ML estimates for possibly hypothetical materials (not calculations)

BaCu2AlS4 in I-42m by ML-r2SCAN meta-GGA => ρ_0 × λ 44 ×10⁻¹⁶ Ω m²
Al5Mn6Tc2Th4Ti in P-4m2 by ML-r2SCAN meta-GGA => ρ_0 × λ 33 ×10⁻¹⁶ Ω m²
Ti3LaN7 in Cmcm by ML-r2SCAN meta-GGA => ρ_0 × λ 33 ×10⁻¹⁶ Ω m²
Ga6IrPtY2 in Fm-3m by ML-r2SCAN meta-GGA => ρ_0 × λ 22 ×10⁻¹⁶ Ω m²
GdHg2In2 in Fddd by ML-r2SCAN meta-GGA => ρ_0 × λ 20 ×10⁻¹⁶ Ω m²
Ag3PdSr4 in Pmm2 by ML-r2SCAN meta-GGA => ρ_0 × λ 21 ×10⁻¹⁶ Ω m²
Co2Dy4GaRh in R-3m by ML-r2SCAN meta-GGA => ρ_0 × λ 38 ×10⁻¹⁶ Ω m²
AlBa3Pd2Sm3 in Cm by ML-r2SCAN meta-GGA => ρ_0 × λ 40 ×10⁻¹⁶ Ω m²
BiGa3Pt4Sr2 in P-4m2 by ML-r2SCAN meta-GGA => ρ_0 × λ 17 ×10⁻¹⁶ Ω m²
AgV3 in I41md by ML-r2SCAN meta-GGA => ρ_0 × λ 15 ×10⁻¹⁶ Ω m²
AlCo3LaSn in R3m by ML-r2SCAN meta-GGA => ρ_0 × λ 22 ×10⁻¹⁶ Ω m²
Ag3W in P4/mmm by ML-r2SCAN meta-GGA => ρ_0 × λ 11 ×10⁻¹⁶ Ω m²
Al3Rh4Sr2Zn3 in P-1 by ML-r2SCAN meta-GGA => ρ_0 × λ 21 ×10⁻¹⁶ Ω m²
La2Pd2Si in C2/c by ML-r2SCAN meta-GGA => ρ_0 × λ 53 ×10⁻¹⁶ Ω m²
BaMg2Rh2 in Fddd by ML-r2SCAN meta-GGA => ρ_0 × λ 35 ×10⁻¹⁶ Ω m²
Ga3LaRh in Cmcm by ML-r2SCAN meta-GGA => ρ_0 × λ 23 ×10⁻¹⁶ Ω m²